Machine-learning estimates for real and hypothetical materials (not first-principles results):

[ML-r²SCAN with HSE06's shift] amorphous Ta80Ni13Hf7 oxide (remark: a learned potential made the glass; this method failed a lab check): predicted Eg (Tauc) = 4.6 eV
[ML-r²SCAN with HSE06's shift] amorphous Hf–Y–B–O–N (30.9 at.% Hf, 3.9 at.% Y, 3.9 at.% B, 37.4 at.% O and 23.9 at.% N) (remark: a learned potential made the glass; this method failed a lab check): predicted Eg (Tauc) = 3.5 eV
[ML-r²SCAN with HSE06's shift] amorphous Ti69Nb24Zr7 oxide (remark: a learned potential made the glass; this method failed a lab check): predicted Eg (Tauc) = 4.1 eV
[ML-r²SCAN with HSE06's shift] amorphous Zr–Y–O–N (27.7 at.% Zr, 12.4 at.% Y, 31.7 at.% O and 28.2 at.% N) (remark: a learned potential made the glass; this method failed a lab check): predicted Eg (Tauc) = 3.1 eV
[ML-r²SCAN with HSE06's shift] amorphous Hf46Al33Zr14La7 oxide (remark: a learned potential made the glass; this method failed a lab check): predicted Eg (Tauc) = 5.5 eV
[ML-r²SCAN with HSE06's shift] amorphous SbSeS (atomic ratio Sb:Se:S = 8:66:26) (remark: a learned potential made the glass; this method failed a lab check): predicted Eg (Tauc) = 1.5 eV
[ML-r²SCAN with HSE06's shift] amorphous Ge72Al28 oxide (remark: a learned potential made the glass; this method failed a lab check): predicted Eg (Tauc) = 4.6 eV
[ML-r²SCAN with HSE06's shift] amorphous Ta18.5Ti8.3Ba5.1O68.1 (remark: a learned potential made the glass; this method failed a lab check): predicted Eg (Tauc) = 4.4 eV
[ML-r²SCAN with HSE06's shift] amorphous Ta45Ge30Ti18Nb7 oxide (remark: a learned potential made the glass; this method failed a lab check): predicted Eg (Tauc) = 4.5 eV
[ML-r²SCAN with HSE06's shift] amorphous GeTeS (atomic ratio Ge:Te:S = 24:53:23) (remark: a learned potential made the glass; this method failed a lab check): predicted Eg (Tauc) = 0.8 eV
[ML-r²SCAN with HSE06's shift] amorphous Hf42Zr40Al18 oxide (remark: a learned potential made the glass; this method failed a lab check): predicted Eg (Tauc) = 5.3 eV
[ML-r²SCAN with HSE06's shift] amorphous Si60Nb40 oxynitride with 38% N (remark: a learned potential made the glass; this method failed a lab check): predicted Eg (Tauc) = 3.4 eV
[ML-r²SCAN with HSE06's shift] amorphous InTeS (atomic ratio In:Te:S = 19:48:33) (remark: a learned potential made the glass; this method failed a lab check): predicted Eg (Tauc) = 0.7 eV
[ML-r²SCAN with HSE06's shift] amorphous BiInSbSe (atomic ratio Bi:In:Sb:Se = 31:20:21:28) (remark: a learned potential made the glass; this method failed a lab check): predicted Eg (Tauc) = 0.5 eV
[ML-r²SCAN with HSE06's shift] amorphous Te17.3Zr12.3Hf3.7O66.7 (remark: a learned potential made the glass; this method failed a lab check): predicted Eg (Tauc) = 3.9 eV
[ML-r²SCAN with HSE06's shift] amorphous Ge29.4Al4.8O65.9 (remark: a learned potential made the glass; this method failed a lab check): predicted Eg (Tauc) = 4.7 eV
[ML-r²SCAN with HSE06's shift] amorphous HfTeSe (atomic ratio Hf:Te:Se = 22:17:61) (remark: a learned potential made the glass; this method failed a lab check): predicted Eg (Tauc) = 1.4 eV
[ML-r²SCAN with HSE06's shift] amorphous Zr–Al–Hf–O–N (23.6 at.% Zr, 8.7 at.% Al, 4 at.% Hf, 54.8 at.% O and 8.9 at.% N) (remark: a learned potential made the glass; this method failed a lab check): predicted Eg (Tauc) = 4.0 eV
[ML-r²SCAN with HSE06's shift] amorphous Al25.1Si9.9B3O62 (remark: a learned potential made the glass; this method failed a lab check): predicted Eg (Tauc) = 6.1 eV
[ML-r²SCAN with HSE06's shift] amorphous Ca16.4Ti11.9Nb9O62.7 (remark: a learned potential made the glass; this method failed a lab check): predicted Eg (Tauc) = 4.5 eV
[ML-r²SCAN with HSE06's shift] amorphous Al47B46Zr7 oxynitride with 50% N (remark: a learned potential made the glass; this method failed a lab check): predicted Eg (Tauc) = 4.1 eV
[ML-r²SCAN with HSE06's shift] amorphous Ti32.78Y0.67O66.56 (remark: a learned potential made the glass; this method failed a lab check): predicted Eg (Tauc) = 4.0 eV
[ML-r²SCAN with HSE06's shift] amorphous Fe95Ca5 oxynitride with 20% N (remark: a learned potential made the glass; this method failed a lab check): predicted Eg (Tauc) = 3.3 eV
[ML-r²SCAN with HSE06's shift] amorphous Si17.3Hf16O66.7 (remark: a learned potential made the glass; this method failed a lab check): predicted Eg (Tauc) = 6.0 eV
[ML-r²SCAN with HSE06's shift] amorphous Sb32P10Te58 (remark: a learned potential made the glass; this method failed a lab check): predicted Eg (Tauc) = 0.6 eV
[ML-r²SCAN with HSE06's shift] amorphous GeAsSe (atomic ratio Ge:As:Se = 7:41:52) (remark: a learned potential made the glass; this method failed a lab check): predicted Eg (Tauc) = 1.5 eV
[ML-r²SCAN with HSE06's shift] amorphous Ta65Hf30W5 oxide (remark: a learned potential made the glass; this method failed a lab check): predicted Eg (Tauc) = 4.5 eV
[ML-r²SCAN with HSE06's shift] amorphous Si–Zr–O–N (30.7 at.% Si, 9.7 at.% Zr, 17.3 at.% O and 42.3 at.% N) (remark: a learned potential made the glass; this method failed a lab check): predicted Eg (Tauc) = 3.6 eV
[ML-r²SCAN with HSE06's shift] amorphous Hf31.4La2.4O66.3 (remark: a learned potential made the glass; this method failed a lab check): predicted Eg (Tauc) = 5.5 eV
[ML-r²SCAN with HSE06's shift] amorphous As66Ca24B10 oxide (remark: a learned potential made the glass; this method failed a lab check): predicted Eg (Tauc) = 4.7 eV
[ML-r²SCAN with HSE06's shift] amorphous MgSeS (atomic ratio Mg:Se:S = 54:26:20) (remark: a learned potential made the glass; this method failed a lab check): predicted Eg (Tauc) = 3.0 eV
[ML-r²SCAN with HSE06's shift] amorphous Si19Ge11Te70 (remark: a learned potential made the glass; this method failed a lab check): predicted Eg (Tauc) = 0.8 eV